# Surrogate-model predictions for real and hypothetical materials (not calculations)

CoO₃Sn (P4mm, #99), (110) face; ML-r2SCAN meta-GGA; azimuthally averaged tensile surface stress: 1.27 N/m
O₄RaSe (I4₁/a, #88), (112) face; ML-r2SCAN meta-GGA; azimuthally averaged tensile surface stress: 0.69 N/m
Ge₅PdSi₂Te₃ (P2₁/m, #11), (101̄) face; ML-r2SCAN+rVV10; azimuthally averaged tensile surface stress: 0.40 N/m
F₁₂Sb₂Sr (P1̄, #2), (2̄21) face; ML-r2SCAN+rVV10; azimuthally averaged tensile surface stress: 0.36 N/m
B₄MoY (Pbam, #55), (211) face; ML-r2SCAN meta-GGA; azimuthally averaged tensile surface stress: 1.93 N/m
Bi₂CaZn (I4/mmm, #139), (103) face; ML-r2SCAN+rVV10; azimuthally averaged tensile surface stress: 0.80 N/m
NaS₃Ta (Pnma, #62), (101) face; ML-r2SCAN meta-GGA; azimuthally averaged tensile surface stress: 0.07 N/m
GaYb (Pm3̄m, #221), (110) face; ML-r2SCAN meta-GGA; azimuthally averaged tensile surface stress: 0.99 N/m